Machine-learning estimates for possibly hypothetical materials:

O4 Pb1 Zr1 (Pc) | ML-r2SCAN meta-GGA | ε_s 26.1
Bi3 K3 Mg1 O3 S4 (P21) | ML-r2SCAN and r2SCAN+rVV10 | ε_s 18.8
Al2 La8 Lu1 O24 Sc5 (P-1) | ML-r2SCAN+D4 | ε_s 30.2
As4 Ba3 O16 Sr3 (C2/m) | ML-r2SCAN meta-GGA | ε_s 14.1
Ag1 In3 Se4 Te1 (P1) | ML-r2SCAN and r2SCAN+rVV10 | ε_s 10.7
Ag3TaS2Se2 (Cmm2) | ML-r2SCAN and r2SCAN+rVV10 | ε_s 5.15
O6 Rb1 Ta1 Te1 (P-1) | ML-r2SCAN and HSE06 | ε_s 13.0
Ba1 Co1 F6 Ni1 (P2221) | ML-r2SCAN+U and HSE06 | ε_s 8.2
CaO2 (C2/c) | ML-r2SCAN meta-GGA | ε_s 8.8
H4Si3O4 (I-42d) | ML-HSE06 hybrid DFT | ε_s 3.62
Ag1 Bi5 Sr8 (I-4) | ML-r2SCAN and r2SCAN+rVV10 | ε_s 20.1
Na1 O3 Ta1 (P4/mbm) | ML-r2SCAN meta-GGA | ε_s 110
Li1 Se3 Th1 Tl1 (Cmcm) | ML-r2SCAN and r2SCAN+rVV10 | ε_s 19.3
Mn1 S9 Sb2 Sr3 (C2/c) | ML-r2SCAN+U and HSE06 | ε_s 16.4
SrHf2O5 (P21/c) | ML-r2SCANh | ε_s 18.6
Ac2 S3 (R-3) | ML-r2SCAN meta-GGA | ε_s 13.8
Zn3TeSe2O4 (P21) | ML-r2SCAN meta-GGA | ε_s 10.2
C10H10Br2O2 (Cc) | ML-r2SCAN and r2SCAN+rVV10 | ε_s 3.91
Ba2Zr3O8 (C2/m) | ML-r2SCAN and HSE06 | ε_s 17.6
F6 K2 Li1 V1 (Fm-3m) | ML-r2SCAN+U and HSE06 | ε_s 7.8
B2 Fe1 O6 V1 (P4mm) | ML-r2SCAN+U, with HSE06's ε∞ | ε_s 11.7
Ca3 Cr1 Hg1 Mo1 O7 (Pm-3m) | ML-r2SCAN meta-GGA | ε_s 25.0
Ga1 Hg1 Li1 Se3 (Cmce) | ML-HSE06 hybrid DFT | ε_s 11.7
Cd1 Ge1 N2 (I-42d) | ML-r2SCAN meta-GGA | ε_s 11.9